# Properties predicted by machine learning for known or invented materials (not first-principles results)

Compound; Symmetry; Functional; Result
SrMg2GaSi; I4mm, tetragonal; ML-r²SCAN; predicted band gap 0.00 eV
Mg2FeSbSe6; R3, rhombohedral; ML-r2SCAN+U and HSE06; electronic permittivity 10.1